{"formula": "Pt (111)/Cu3AsS4 (010) stack", "xc": "ML-r2SCAN+rVV10 with HSE06 band edges", "remark": "this method failed a lab check", "electron barrier [eV]": 0.36}
{"formula": "bilayer of CoC4N2H4Cl2", "xc": "ML-r2SCAN+rVV10", "remark": "this method failed a lab check", "work of separation [J/m²]": 0.299}